MgN9In2 (space group P4/mmm, No. 123)
functional: ML-DFT-r2SCAN
plasma frequency ωp: 2.66 eV

Bi7Sc8Ba2Sb8S2 (space group P-4m2, No. 115)
functional: ML-DFT-r2SCAN
shear modulus of elasticity: 31.6 GPa